Approximate values: calculated results with some random noise added.

For Er3Si5 on Si(001), with segregated Mo (remark: this method failed its lab check; 4f levels left out), the Φ_Bn at the approximate r2SCAN with HSE06 band edges level of theory is 0.61 eV.
What does approximate r2SCAN+rVV10 with HSE06 band edges give for the Φ_Bn of a P-6m2 TaN (10-10) contact on I41/a BaMoO4 (001) (remark: this method failed a lab check: a barrier's change between two metals on one substrate)? about 0.84 eV.
At the approximate r2SCAN+rVV10 with HSE06 band edges level, the Φ_Bn for a P-3m1 SiTe2 (10-10) contact on F-43m CdSe (110) (remark: this method failed a lab check: a barrier's change between two metals on one substrate) is about 0.28 eV.
For the Φ_Bn for monolayer phosphorene/Ti (11-20) (remark: the sheet didn't stay whole; this method failed a lab check: a barrier's change between two contacts, against spectra), the approximate r2SCAN+rVV10 with HSE06 band edges value is 1.45 eV.
Property: conduction band offset (Al0.6Y0.4O1.29N0.14 relative to GaN); system: amorphous Al0.6Y0.4O1.29N0.14 on GaN (remark: a learned potential made the glass; this method failed a lab check: barrier for electrons); approximate r2SCAN with hybrid band edges value: about 1.78 eV.
Density functional theory with approximate r2SCAN+rVV10 with HSE06 band edges puts the Φ_Bn for the Pb (111)/Ca-terminated CaSnO3 (010) interface at about 0.79 eV.
